Rough figures, taken from calculations and perturbed at random.

The approximate r2SCAN+rVV10 with HSE06 band edges data give the valence band discontinuity ΔE$_{v}$ (positive if higher in antimonene) for a molybdenum ditelluride/antimonene van der Waals heterostructure (remark: this method failed a lab check: barrier for holes) as 0.14 eV.
As for a germanium monosulfide/molybdenum disulfide van der Waals heterostructure (remark: this method failed a lab check: barrier for holes), the valence band discontinuity ΔE$_{v}$ (positive if higher in MoS$_{2}$) with approximate r2SCAN+rVV10 with HSE06 band edges comes out at about -0.7 eV.
Here the valence band discontinuity ΔE$_{v}$ (positive if higher in BiTeCl) for a bismuth telluroiodide/bismuth tellurochloride van der Waals heterostructure (remark: this method failed a lab check: barrier for holes) is given by approximate r2SCAN+rVV10 with HSE06 band edges as -0.70 eV.
In the approximate r2SCAN+rVV10 with HSE06 band edges description of MoSSe on PtSe2 (remark: this method failed a lab check: barrier for holes), the valence band discontinuity ΔE$_{v}$ (positive if higher in PtSe$_{2}$) is 0.2 eV.
The value we adopt for the approximate r2SCAN+rVV10 with HSE06 band edges valence band discontinuity ΔE$_{v}$ (positive if higher in MoTeS) of WSTe on MoTeS (remark: unreliable, as it has next to no gap; this method failed a lab check: barrier for holes) is -1.21 eV.
With exchange and correlation described by approximate r2SCAN+rVV10 with HSE06 band edges, the valence band discontinuity ΔE$_{v}$ (positive if higher in In$_{2}$Se$_{3}$-oct) for an In2Se3-tet/In2Se3-oct van der Waals heterostructure (remark: unreliable, as it has next to no gap; this method failed a lab check: barrier for holes) is about -0.93 eV.
The valence band discontinuity ΔE$_{v}$ (positive if higher in BiI$_{3}$) obtained with approximate r2SCAN+rVV10 with HSE06 band edges for a gallium selenide/bismuth triiodide van der Waals heterostructure (remark: this method failed a lab check: barrier for holes) is -0.9 eV.
Within approximate r2SCAN+rVV10 with HSE06 band edges, the valence band discontinuity ΔE$_{v}$ (positive if higher in WSi$_{2}$N$_{4}$) for a PtSSe/WSi$_{2}$N$_{4}$ van der Waals heterostructure (remark: this method failed a lab check: barrier for holes) comes to 0.30 eV.
